Estimated by a model fitted to DFT

With ML-estimated r2SCAN+rVV10, we obtain for P63/mmc Zn(0001) on Pm-3m MgAg(110) an ideal work of separation of 1.64 J/m^2.

With ML-estimated r2SCAN+rVV10, we obtain for a fcc Cu(100)/tetragonal SrMoO4(001) junction (remark: this method failed a lab check: work of separation) an ideal work of separation of 0.68 J/m^2.